Approximate values from a learned model for materials that may not exist (not simulated directly).

ML-r²SCAN run on HfZnRhPd (Pmmm) finished: compressional wave velocity = 4.6 km/s